Estimates for ideal, clean interfaces

ML-estimated r2SCAN+rVV10 run on Sr(0001) on Mo(110) finished: interface separation energy = 2.08 J/m2
ML-estimated r2SCAN+rVV10 run on MoP(10-11) on LiPd(10-10) finished: interface separation energy = 3.23 J/m2
ML-estimated r2SCAN+rVV10 run on Hf2Ge(101) on LaGa2(10-12) finished: interface separation energy = 2.18 J/m2
ML-estimated r2SCAN+rVV10 run on Ni2Si(001) on SmSI(0001) (remark: this method failed a lab check: work of separation) finished: interface separation energy = 0.51 J/m2
ML-estimated r2SCAN+rVV10 run on Au(111) on LuMg(100) finished: interface separation energy = 3.92 J/m2
ML-estimated r2SCAN+rVV10 run on Pb(111) on SnF3(110) (remark: this method failed a lab check: work of separation) finished: interface separation energy = 0.42 J/m2
ML-estimated r2SCAN+rVV10 run on WB(001) on ScB2(0001) finished: interface separation energy = 4.81 J/m2
ML-estimated r2SCAN+rVV10 run on P213 RuGe(100) on P63mc CdS(11-20) finished: interface separation energy = 1.31 J/m2
ML-estimated r2SCAN+rVV10 run on V(100) on CuRhO2(10-14) (remark: this method failed a lab check: work of separation) finished: interface separation energy = 5.49 J/m2
ML-estimated r2SCAN+rVV10 run on Mg2Ge(110) on Sc2Se3(001) finished: interface separation energy = 0.81 J/m2
ML-estimated r2SCAN+rVV10 run on LiPb(11-20) on Mo(111) finished: interface separation energy = 2.23 J/m2
ML-estimated r2SCAN+rVV10 run on Rh2P(110) on Hf3AlN(010) finished: interface separation energy = 4.32 J/m2
ML-estimated r2SCAN+rVV10 run on VFeSb(110) on hexagonal MoS2(0001) finished: interface separation energy = 0.81 J/m2
ML-estimated r2SCAN+rVV10 run on C2/m CuAl(11-2) on Pm-3m RuAl(100) finished: interface separation energy = 5.24 J/m2
ML-estimated r2SCAN+rVV10 run on R-3m LiRhO2(10-14) on I-42d AgInS2(101) finished: interface separation energy = 1.11 J/m2
ML-estimated r2SCAN+rVV10 run on Cmc21 Ag2GeS3(110) on P21/c TaON(11-1) finished: interface separation energy = 0.88 J/m2
ML-estimated r2SCAN+rVV10 run on I4/mcm Ta2Si(101) on P63/mmc Cd(10-10) finished: interface separation energy = 2.3 J/m2
ML-estimated r2SCAN+rVV10 run on CuAl(001) on hexagonal C(0001) finished: interface separation energy = 0.47 J/m2
ML-estimated r2SCAN+rVV10 run on Al(100) on Co2Al9(001) finished: interface separation energy = 2.69 J/m2
ML-estimated r2SCAN+rVV10 run on Pt(110) on CuRhO2(01-12) (remark: this method failed a lab check: work of separation) finished: interface separation energy = 2.42 J/m2
ML-estimated r2SCAN+rVV10 run on Ti2AlN(0001) on SnSe(111) [Cmcm] (remark: this method failed a lab check: work of separation) finished: interface separation energy = 3.4 J/m2
ML-estimated r2SCAN+rVV10 run on HfIr3(110) on CuAu3(100) finished: interface separation energy = 4 J/m2
ML-estimated r2SCAN+rVV10 run on ScB12(110) on Te(10-10) (remark: this method failed a lab check: work of separation) finished: interface separation energy = 1.77 J/m2
ML-estimated r2SCAN+rVV10 run on bcc W(100) on LiC(011) (remark: this method failed a lab check: work of separation) finished: interface separation energy = 2.66 J/m2
ML-estimated r2SCAN+rVV10 run on NiSi(001) on ErMg(100) finished: interface separation energy = 3.58 J/m2
ML-estimated r2SCAN+rVV10 run on P213 CoSi(110) on P63/mmc Na3P(0001) (remark: this method failed a lab check: work of separation) finished: interface separation energy = 1.13 J/m2
ML-estimated r2SCAN+rVV10 run on YGe(001) on Ta2Te3(20-1) finished: interface separation energy = 0.88 J/m2
ML-estimated r2SCAN+rVV10 run on NbAs(001) on Cd2GeAs4(001) (remark: this method failed a lab check: work of separation) finished: interface separation energy = 2.52 J/m2
ML-estimated r2SCAN+rVV10 run on BaWO4(101) on Bi2O3(010) finished: interface separation energy = 0.78 J/m2
ML-estimated r2SCAN+rVV10 run on Pm-3m NdZn(100) on R-3c LaAlO3(10-14) (remark: this method failed a lab check: work of separation) finished: interface separation energy = 1.68 J/m2
ML-estimated r2SCAN+rVV10 run on R-3m Sb2Te2Se(0001) on I4/mmm Ba2PbO4(110) finished: interface separation energy = 0.34 J/m2
ML-estimated r2SCAN+rVV10 run on Na3P(0001) on MgI2(0001) finished: interface separation energy = 0.19 J/m2